Estimates for ideal, clean interfaces

Crystal & Functional & Remark & Work of separation [J/m²] \\
\hline
MgTi2O5(110)/ScAlCO(01-12) & estimated r2SCAN+rVV10 & - & 1.12 \\
Pm-3m NbIr3(100) on P21/m ZrSe3(001) & estimated r2SCAN+rVV10 & this method failed a lab check: work of separation & 2.33 \\